Surrogate-model predictions

zinc-blende ZnSe, Zr occupying one Zn site as a nearest neighbour of Mg substituting for Zn / estimated HSE06 (remark: shallow levels aren't counted) / ε(+2/+1) referenced to the valence band edge: 1.85 eV
tetragonal SrTiO3, nearest-neighbour pair of a single H interstitial and substitutional Li on the Ti site / ML-predicted HSE06 (remark: shallow levels aren't counted) / location of ε(0/-2) above the valence band edge: 1.04 eV
α-quartz SiO2, K substituting for Si next to P at a site normally held by O / ML-HSE06 (remark: shallow levels aren't counted) / thermodynamic charge transition level (+3/+2) from the valence band: 1.42 eV
monoclinic ZrO2, substitutional As on the O sublattice diffusing with a O vacancy, q = +1 / ML-estimated HSE06 / migration barrier: 2.55 eV
wurtzite ZnO [P63mc], complex of substitutional F on the O sublattice and interstitial Cu / ML-HSE06 (remark: shallow levels aren't counted) / transition level above valence band (+2/0): 2.46 eV
Hf0.5Zr0.5O2 in hafnia's polar orthorhombic form, with Hf and Zr in alternate (001) planes, 1NN complex of Ge at a site normally held by Hf with the La_Zr substitutional defect / surrogate HSE06 / binding energy (positive if they attract) (Ge_Hf(-2) + La_Zr(-1) → Ge_Hf–La_Zr(-3)): -0.02 eV
fluorite CaF2, W on Ca's site next to interstitial H / ML-HSE06 (remark: shallow levels aren't counted) / CBM-referenced depth of ε(+1/0): 3.3 eV
baddeleyite-type HfO2, complex of an As_Hf substitution and a vacant hafnium site / ML-predicted HSE06 / energy lowering upon pairing, As_Hf(+1) + v_Hf(-4) → As_Hf–v_Hf(-3): 1.79 eV
theta-Al2O3, Cu on Al's site next to N on O's site / ML-predicted HSE06 / pair binding energy (Cu_Al(-1) + N_O(-1) → Cu_Al–N_O(-2)): -0.18 eV
Si, interstitial Sn atom with charge -1, diamond-cubic / ML-predicted r2SCAN / activation energy for migration: 0.79 eV
bixbyite In2O3 [Ia-3], nearest-neighbour pair of an interstitial Cr atom and the H_i defect / ML-estimated HSE06 / binding energy of the pair in charge state +1: 0.4 eV
hexagonal La2O3 [P-3m1], one Sc atom in place of a host La atom with an extra K atom between lattice sites as its nearest neighbour / ML-estimated HSE06 / pair binding energy at total charge 0: 0.52 eV
rutile SnO2, one N atom in place of a host O atom in the first coordination shell of Be substituting for Sn / estimated HSE06 (remark: shallow levels aren't counted) / ε(+5/+4) referenced to the valence band edge: 0.26 eV
rutile (TiO2), Nb-on-Ti substitution as a nearest neighbour of the La-on-Ti substitution / estimated HSE06 (remark: shallow levels aren't counted) / transition level above valence band (0/-1): 3.18 eV
ZnS [F-43m], interstitial Ge diffusion, zinc-blende, charge +1 / surrogate r2SCAN / activation energy for migration: 0.73 eV
cubic Y2O3, 1NN complex of substitutional Ag on the Y site with Mn occupying one Y site / ML-predicted HSE06 (remark: shallow levels aren't counted) / transition level above valence band (+1/0): 1.06 eV
zinc-blende GaAs, 1NN complex of In on the Ga sublattice with one Na atom in an interstitial position / ML-estimated HSE06 / energy gain upon In_Ga(0) + Na_i(+1) → In_Ga–Na_i(+1): 0.04 eV
4H-SiC, complex of a single Bi atom replacing Si and the F_C substitutional defect at nearest-neighbour separation / estimated HSE06 (remark: shallow levels aren't counted) / distance of the 0/-1 level below the conduction band: 0.29 eV
Cu2O [Pn-3m], vanadium migration by the interstitial mechanism, cuprite, charge +3 / ML-estimated DFT-r2SCAN / migration barrier: 0.97 eV
cubic BN, single Ga atom replacing B as a nearest neighbour of an extra Cu atom between lattice sites / estimated HSE06 (remark: shallow levels aren't counted) / transition level for 0/-1 relative to the VBM: 4.78 eV
zinc-blende GaP [F-43m], one W atom in place of a host Ga atom adjacent to the As_P substitutional defect / ML-predicted HSE06 (remark: shallow levels aren't counted) / E(+1/0) − E_VBM: 1.42 eV
zinc-blende CdTe, diffusing Cr interstitials in charge state +1 / estimated r2SCAN / hopping barrier for long-range diffusion: 0.55 eV
wurtzite BeO, single Na interstitial directly beside the F-on-O substitution / surrogate HSE06 / binding energy evaluated at mid-gap: -0.93 eV
2H-WS2 [P63/mmc], single Li interstitial and Se substituting for S on neighbouring sites / ML-predicted HSE06 / binding energy for Se_S(0) + Li_i(+1) → Se_S–Li_i(+1): -0.09 eV
rutile GeO2 [P42/mnm], Mg replacing a Ge atom next to Sb substituting for Ge / ML-predicted HSE06 / binding energy of the pair in charge state -1: 0.93 eV
MgO [Fm-3m], rhenium hopping via vacancies, rock-salt, on Mg's site, paired with a vacancy of Mg, charge -1 / estimated HSE06 / migration barrier: 2.98 eV
β-Si3N4, nearest-neighbor pair of the Si vacancy and Ga substituting for Si / surrogate HSE06 (remark: shallow levels aren't counted) / distance of the -4/-5 level below the conduction band: 1.84 eV
β-Ga2O3, P on Ga's site next to S on O's site / surrogate HSE06 (remark: shallow levels aren't counted) / transition level above valence band (+6/+4): 0.82 eV
zinc-blende GaSb [F-43m], Cu on Ga's site next to Si on Sb's site / ML-estimated HSE06 / binding energy (positive if they attract) (Fermi level at mid-gap): -0.4 eV
2H-MoS2, Al on Mo's site next to Y on Mo's site / estimated HSE06 / complex binding energy with E_F at the valence band's top: 0.45 eV
rock-salt ZrN, vacancy-assisted I on N sites (with V_N) / ML-r2SCAN / activation energy for migration: 3.71 eV
cubic BAs [F-43m], first-neighbour pair formed by the Se-on-As substitution and F substituting for As / ML-HSE06 / pair binding energy at total charge -1: 1.6 eV